Estimated by a model fitted to DFT

cubic indium monophosphide [F4̄3m, #216], Cl-Ge pair (ClP–GeIn) / surrogate HSE06 (remark: shallow levels aren't counted) / transition level below conduction band (+2/+1): 0.84 eV
theta-aluminum(III) oxide, Ni-H pair (Ni(Al)–Hᵢ) / ML-estimated HSE06 / binding energy (positive if they attract) (Ni_Al(0) + H_i(+1) → Ni_Al–H_i(+1)): 0.15 eV
alpha-quartz silicon(IV) oxide, Be-H pair (Be(Si)–Hᵢ) / ML-estimated HSE06 / binding energy (positive if they attract) (Be_Si(-1) + H_i(+1) → Be_Si–H_i(0)): 2.51 eV
wurtzite gallium mononitride, Ge-on-Ga substitution next to an interstitial vanadium atom / ML-estimated HSE06 / binding energy (positive if they attract) (Ge_Ga(+1) + vanadium_i(0) → Ge_Ga–vanadium_i(+1)): 0.19 eV
cubic zinc telluride [F4̄3m, #216], interstitial Fe atom next to an interstitial vanadium atom / ML-estimated HSE06 (remark: shallow levels aren't counted) / transition level above valence band (+3/+2): 0.1 eV
cubic carbon [Fd3̄m, #227], Ag-vacancy pair (AgC–VC) / surrogate HSE06 (remark: shallow levels aren't counted) / transition level below conduction band (-1/-2): 1.97 eV
monoclinic indium gallium zinc oxide [P2/m, #10], Al-P pair (AlZn–PGa), alloy in an ordered configuration / surrogate HSE06 (remark: shallow levels aren't counted) / transition level above valence band (+3/+1): 2.58 eV
rock-salt magnesium monoxide [Fm3̄m, #225], P–vacancy pair moving on the O sublattice, charge state +1 / ML-estimated r2SCAN / migration barrier: 3.07 eV
cubic scandium sesquioxide, Be-C pair (BeSc–CSc) / ML-estimated HSE06 / binding energy (positive if they attract) (Fermi level at mid-gap): 1.03 eV
orthorhombic yttrium(III) fluoride [Pnma, #62], Pdᵢ migration, charge state +1 / estimated r2SCAN / migration barrier: 1.18 eV
monoclinic ordered Hf₀.₅Zr₀.₅O₂ [Pc, #7], vacancy-K pair (V(O)–Kᵢ), alloy in an ordered configuration / ML-estimated HSE06 / binding energy (positive if they attract) (between neutral defects): 1.21 eV
tetragonal zirconium(IV) oxide [P4₂/nmc, #137], Auᵢ migration, charge state +3 / estimated r2SCAN / migration barrier: 2.23 eV
wurtzite aluminium nitride, Ge-Mn pair (GeAl–MnAl) / estimated HSE06 (remark: shallow levels aren't counted) / transition level above valence band (+3/+2): 0.08 eV
zinc-blende aluminium arsenide [F4̄3m, #216], Zrᵢ migration, charge state +4 / surrogate HSE06 / migration barrier: 2.2 eV
polar orthorhombic hafnium(IV) oxide [Pca2₁, #29], Nᵢ migration, charge state -3 / ML-estimated r2SCAN / migration barrier: 1.28 eV
4H-carborundum [P6₃mc, #186], Reᵢ migration, charge state 0 / ML-estimated r2SCAN / migration barrier: 2.25 eV
rhombohedral lanthanum aluminium oxide, Ge-Y pair (GeAl–YLa) / ML-estimated HSE06 (remark: shallow levels aren't counted) / transition level above valence band (+1/0): 4.97 eV
beta-gallium sesquioxide [C2/m, #12], In-Mo pair (InGa–MoGa) / ML-estimated HSE06 (remark: shallow levels aren't counted) / transition level below conduction band (+3/+2): 2.87 eV
2H-tungsten(IV) selenide, P-K pair (P(Se)–Kᵢ) / ML-predicted HSE06 / binding energy (positive if they attract) (P_Se(-1) + K_i(+1) → P_Se–K_i(0)): 0.52 eV
rutile tin(IV) oxide [P4₂/mnm, #136], Brᵢ migration, charge state -1 / ML-HSE06 / migration barrier: 0.31 eV
bixbyite diindium trioxide, Nb-vacancy pair (NbIn–VIn) / ML-estimated HSE06 (remark: shallow levels aren't counted) / transition level above valence band (+2/-1): 1.45 eV
zinc-blende ZnSe, Cl-Mn pair (Clᵢ–Mnᵢ) / estimated HSE06 / binding energy (positive if they attract) (Cl_i(-1) + Mn_i(0) → Cl_i–Mn_i(-1)): 0.41 eV
fluorite-type cobalt disilicide [Fm3̄m, #225], W–vacancy pair moving on the Si sublattice / ML-estimated r2SCAN / migration barrier: 2.3 eV
BAs [F-43m], Be migration by the interstitial mechanism, zinc-blende, charge +2 / ML-r2SCAN / migration barrier: 1.05 eV